Estimates, from a fitted model

Each compound, then its ML-estimated ε_0
Pb0.76Mg0.24TiO3 is 84
O6 Pr1 Ru1 Ti1 (Pnma) is 32.8
H7 O7 Tl1 Zn2 is 8.2
Fe1 I3 (C2/m) is 6.6
B2 Co1 O4 (Fd-3m) is 7.3
LaFe$_{0.7}$Ni$_{0.3}$O$_3$ is 28.5
Cr1 Mn1 O6 P1 is 10.4
H5 O10 Pt1 S2 Sm1 is 6.4
Ga1 Se2 Zn1 is 9.5
CaGaHO3 is 9.1
Gd$_{1.5}$Y$_{0.5}$O$_3$ is 13.7
Ba$_2$Ce$_{0.018}$Ho$_{0.9}$NbAl$_{0.1}$O$_{6.04}$ (Fm-3m) is 38.3
Ga$_{0.9}$C$_{0.1}$N (P6$_3$mc) is 10.5
Ca1 H4 O6 Te1 is 8.9
Bi3O10Sr4Yb (Cm) is 19.8
Pb$_{0.91}$Sn$_{0.09}$Te (Fm-3m) is 429
Ca1 O7 Si2 Sr2 (P-42$_1$m) is 9.5
As1 Cd1 Cs1 O4 is 8.3
Ce1 Nd4 O8 is 20.3
As1 Ba2 La1 O6 is 19.7
Yb$_{0.47}$La$_{0.53}$MnO$_3$ is 20.4
Eu1 O6 Sn1 V1 is 15.4
Ba$_2$Zn$_{4.41}$Mg$_{2.59}$F$_{18}$ is 9.1
K10Ge2O9 is 8.1
Sr4Te3S is 10.0
B3 Er1 O10 Sr4 (Cm) is 10.5
SrNb2PbO7 is 76
Ca1 Ge3 O10 Y2 is 11.1
K1 O8 S2 Yb1 is 7.7
Ba4 Co1 O8 Sb1 is 15.6
Co1 F1 is 7.8
Hg3PSe4Cl (P213) is 18.5